Machine-learning estimates for possibly hypothetical materials (not simulated directly).

* CoNb2O6 in P6: ML-r²SCAN electron band mass 3.9 m_e
* amorphous Si-Al-Ta-O (cation ratio Si:Al:Ta = 72:14:14): an ML model of a learned potential density ρ 2.91 g/cc
* R-3m BaSiF6(11-20) on Fddd RuAl2(111): ML-r2SCAN+rVV10 with HSE06 band edges valence band discontinuity ΔE_v (positive if higher in BaSiF6) -7.18 eV
* La3Au4 in Cmcm: ML-r²SCAN estimated band gap 0.00 eV
* CdSnP14 in Pnma, #62, carbon substituting for phosphorus: ML-HSE (remark: further charges may be stable) (+1/0) donor level above the valence band 0.15 eV
* Ni3Ge/Ge(110) Schottky junction: ML-r2SCAN with HSE06 band edges (remark: this method failed a lab check) n-type barrier height 0.55 eV
* amorphous La-Si-Al-O (cation ratio La:Si:Al = 39:33:28): an ML model of a learned potential density ρ 4.24 g/cc
* Al0.4375In0.5625P–Ga0.3125Al0.6875As heterointerface (substrate: GaAs0.375P0.625(001)): ML-HSE06 with spin–orbit coupling (remark: this method failed a lab check) conduction band discontinuity ΔE_c (positive if higher in Al0.6875Ga0.3125As) 0.09 eV
* amorphous Si57Ca43 oxynitride with 34% N: ML-r2SCAN with HSE06's shift (remark: a learned potential made the glass; this method failed a lab check) estimated band gap energy by the Tauc method 5.11 eV
* GaTi8N4 in I4/m, #87, (210) surface: ML-r²SCAN work function 3.71 eV
* Cs24Pr8BiSb15O48 in P3m1, #156: ML-HSE (remark: 4f levels left out) estimated band gap 3.56 eV
* GaPSeS3 in P1: ML-r²SCAN m_h 1.02 m_e
* MnRu2Se5 in Cmcm, #63: ML-r2SCAN+rVV10 (remark: without LO-TO splitting) highest Γ-point phonon frequency 294 1/cm
* Hf2W2C3 in C2/m, (100) surface: an ML model of the study of adsorption in HSE06+D4 (starting from r2SCAN's structures) OH adsorption energy (HSE06+D4) -2.28 eV
* a-SiO2/(Pr,In)O_x/a-HfO2 (Pr:In = 75:25 in the interlayer): ML-r²SCAN (remark: a learned potential made the glass; this method failed a lab check; the HfO2 is largely crystalline) threshold voltage shift -0.521 V
* Rb2NaScCl6 in Fm-3m, #225: ML-r2SCAN+rVV10 E_f -2.43 eV per atom
* iron-silicon-boron glass (62 at.% Fe, 32 at.% Si and 6 at.% B): ML-r²SCAN (remark: a learned potential made the glass) density ρ 6.46 g/cc
* cubic NaF(100) on top of hexagonal Li3P(0001), coincidence cell 2: ML-r2SCAN+rVV10 with HSE06 band edges valence band discontinuity ΔE_v (positive if higher in NaF) -5.80 eV
* amorphous La0.9Hf0.1O0.94N0.4/GaP interface: ML-r2SCAN with hybrid band edges (remark: a learned potential made the glass; this method failed a lab check) conduction-edge offset (barrier for electrons) 0.51 eV
* LaScO3–LaIn0.5Al0.5O3 heterointerface (substrate: LaScO3(001)): an ML model of a dielectric-dependent hybrid with spin–orbit coupling (remark: this method failed a lab check) conduction band discontinuity ΔE_c (positive if higher in LaAl0.5In0.5O3) -0.06 eV
* tetragonal Sr2TiO4(001) on top of tetragonal ZnP2(001): ML-r2SCAN+rVV10 with HSE06 band edges valence band discontinuity ΔE_v (positive if higher in Sr2TiO4) -1.81 eV
* TmHf4Zn5Pd in Imma: ML-r²SCAN bulk elastic modulus 116 GPa
* RaMg2Ni6P6O24 in C2/c, #15, (20-1) surface: ML-r2SCAN+U+rVV10 surface energy σ 1.08 J/m^2
* CuAsS in P2_13, #198, neutral missing arsenic atom, As-rich growth conditions: ML-r2SCAN+rVV10 defect formation energy 1.27 eV
* Zr34Sc3Ag8C30N4 in P-62m, (30-32) surface: an ML model of the study of adsorption in HSE06+D4 (starting from r2SCAN's structures) oxygen adsorption energy E_ads at the HSE06-D4 level -1.95 eV
* BaAl2ZrO6 in I-4, #82: ML-r2SCANh estimated band gap 5.94 eV
* Ir2SiO6 in P2_1, #4, Si/Ir site exchange, charge: 0: ML-r²SCAN swap energy ΔE_swap for two nearby atoms 2.56 eV
* SrZn2Ge2 in Cm, #8, (010) surface: ML-r²SCAN surface energy σ 0.80 J/m^2
* CsVO2(BrO3)2 in P2_12_12_1, #19: ML-r²SCAN E_f -0.88 eV per atom
* cubic BaF2(111) on top of zircon-type ZrSiO4(110): ML-r2SCAN+rVV10 with HSE06 band edges valence band discontinuity ΔE_v (positive if higher in BaF2) -1.51 eV
* amorphous SiO<sub>2</sub>–TiO<sub>2</sub> (97 mol% SiO<sub>2</sub>, 3 mol% TiO<sub>2</sub>): ML-r²SCAN (remark: a learned potential made the glass) estimated band gap including tail states 4.50 eV
* Ba3EuNb2O9 in P-3m1: ML-r²SCAN estimated band gap 0.00 eV